Neural-network predictions for materials that may not exist (not first-principles results).

Fm-3m Pt(111) on I4/mmm SnF4(001) was studied in ML-r2SCAN+rVV10 with HSE06 band edges (remark: this method failed a lab check), where its φBn equals 0.09 eV.
a film of LaB6 (111) [Pm-3m] on MgAl2O4 (110) [Fd-3m] was studied in ML-r2SCAN+rVV10 with HSE06 band edges (remark: this method failed a lab check), where its φBn equals 2.82 eV.
a film of Pd (110) [Fm-3m] on Tb2O2Te (103) [I4/mmm] was studied in ML-r2SCAN+rVV10 with HSE06 band edges (remark: this method failed a lab check; 4f levels left out), where its φBn equals 1.03 eV.
Within ML-r2SCAN+rVV10 with HSE06 band edges, a film of TaN (10-10) [P-6m2] on Cu3TaTe4 (100) [P-43m] (remark: this method failed a lab check) is found to have a φBn of 1.43 eV.
a film of Zr2Si (101) [I4/mcm] on AlInP2 (100) [P-4m2] [zincblende (110)] was studied in ML-r2SCAN+rVV10 with HSE06 band edges (remark: this method failed a lab check), where its φBn equals 1.01 eV.
Within ML-r2SCAN+rVV10 with HSE06 band edges, a film of MoTe2 (001) [P21/m] on InGaO3 (11-20) [P63/mmc] (remark: this method failed a lab check) is found to have a φBn of 1.30 eV.
Within ML-r2SCAN+rVV10 with HSE06 band edges, a film of Ta (110) [Im-3m] on GaN (0001)A [P63mc] (remark: this method failed a lab check) is found to have a φBn of 1.20 eV.
Within ML-r2SCAN+rVV10 with HSE06 band edges, Pnma ZrGe(110) on R3c Ag3AsS3(11-20) (remark: this method failed a lab check) is found to have a φBn of 1.12 eV.
Within ML-r2SCAN+rVV10 with HSE06 band edges, a film of C (0001) [P63/mmc] on Nb2O5 (100) [C2/c] (remark: this method failed a lab check) is found to have a φBn of 0.27 eV.
a film of C (0001) [P63/mmc] on MgTa2O6 (100) [P42/mnm] was studied in ML-r2SCAN+rVV10 with HSE06 band edges (remark: this method failed a lab check), where its φBn equals 0.34 eV.
a film of PtSn (10-10) [P63/mmc] on InGaAs2 (100) [P-4m2] [zincblende (110)], fit 4 was studied in ML-r2SCAN+rVV10 with HSE06 band edges (remark: this method failed a lab check), where its φBn equals 0.22 eV.
Within ML-r2SCAN+rVV10 with HSE06 band edges, a film of C (0001) [P63/mmc] on BaMg2Bi2 (0001) [P-3m1] (remark: this method failed a lab check) is found to have a φBn of 1.05 eV.
Within ML-r2SCAN+rVV10 with HSE06 band edges, Fm-3m Ag(100) on R-3m Bi2Se3(0001) (remark: this method failed a lab check) is found to have a φBn of -0.94 eV.
Within ML-r2SCAN+rVV10 with HSE06 band edges, a film of LaZn (111) [Pm-3m] on BiF3 (100) [Pnma], fit 2 (remark: this method failed a lab check) is found to have a φBn of 1.24 eV.
Within ML-r2SCAN+rVV10 with HSE06 band edges, a film of V (110) [Im-3m] on GaSb (111)A [F-43m] (remark: this method failed a lab check) is found to have a φBn of 0.48 eV.
Pmmn Cu3Al(100) on C2/m Al2O3(100) was studied in ML-r2SCAN+rVV10 with HSE06 band edges (remark: this method failed a lab check), where its φBn equals 2.61 eV.
Within ML-r2SCAN+rVV10 with HSE06 band edges, a film of Pd2Si (10-10) [P-62m] on Ga2O3 (0001) [R-3c] (remark: this method failed a lab check) is found to have a φBn of 1.24 eV.
Within ML-r2SCAN+rVV10 with HSE06 band edges, a film of Cu3Sn (001) [Pmmn] on HfS3 (001) [P21/m] (remark: this method failed a lab check) is found to have a φBn of 0.24 eV.
Within ML-r2SCAN+rVV10 with HSE06 band edges, a film of Mn2Au (001) [I4/mmm] on LaRhO3 (001) [Pnma] (remark: this method failed a lab check) is found to have a φBn of 0.89 eV.
Within ML-r2SCAN+rVV10 with HSE06 band edges, a film of TiSe2 (0001) [P-3m1] on BeSiN2 (120) [Pna21] (remark: this method failed a lab check) is found to have a φBn of 4.44 eV.
Within ML-r2SCAN+rVV10 with HSE06 band edges, a film of LuMg (100) [Pm-3m] on La2TiO5 (100) [Pnma] (remark: this method failed a lab check) is found to have a φBn of 0.55 eV.
Pm-3m YMg(100) on I41/amd HfSiO4(101) was studied in ML-r2SCAN+rVV10 with HSE06 band edges (remark: this method failed a lab check), where its φBn equals 2.07 eV.
a film of Ta3Al2C (100) [P4132] on SiO2 (10-10) [P3221] was studied in ML-r2SCAN+rVV10 with HSE06 band edges (remark: this method failed a lab check), where its φBn equals 2.95 eV.
Within ML-r2SCAN+rVV10 with HSE06 band edges, Pm-3m SrHg(100) on Pm-3m SmAlO3(100), fit 3 (remark: this method failed a lab check; 4f levels left out) is found to have a φBn of 0.78 eV.
Within ML-r2SCAN+rVV10 with HSE06 band edges, a film of TaS2 (0001) [P63/mmc] on CuBS2 (110) [I-42d] (remark: this method failed a lab check) is found to have a φBn of 2.21 eV.
a film of TmTl (111) [Pm-3m] on SiO2 (10-10) [P3221] was studied in ML-r2SCAN+rVV10 with HSE06 band edges (remark: this method failed a lab check; 4f levels left out), where its φBn equals 2.82 eV.
Within ML-r2SCAN+rVV10 with HSE06 band edges, a film of IrO2 (110) [P42/mnm] on Sr2ZnN2 (001) [I4/mmm] (remark: this method failed a lab check) is found to have a φBn of 1.19 eV.
a film of CuTe (001) [Pmmn] on ZnF2 (110) [P42/mnm] was studied in ML-r2SCAN+rVV10 with HSE06 band edges (remark: this method failed a lab check), where its φBn equals 0.85 eV.
Within ML-r2SCAN+rVV10 with HSE06 band edges, a film of C (0001) [P63/mmc] on Al4C3 (0001) [R-3m] (remark: this method failed a lab check) is found to have a φBn of 1.60 eV.
Within ML-r2SCAN+rVV10 with HSE06 band edges, a film of HoRh (110) [Pm-3m] on ZnTe (100) [F-43m], fit 2 (remark: this method failed a lab check; 4f levels left out) is found to have a φBn of 1.14 eV.
a film of RuO2 (110) [P42/mnm] on BaZrO3 (100) [Pm-3m] was studied in ML-r2SCAN+rVV10 with HSE06 band edges (remark: this method failed a lab check), where its φBn equals 2.85 eV.
Within ML-r2SCAN+rVV10 with HSE06 band edges, a film of W (110) [Im-3m] on GaN (10-10) [P63mc] (remark: this method failed a lab check) is found to have a φBn of 1.05 eV.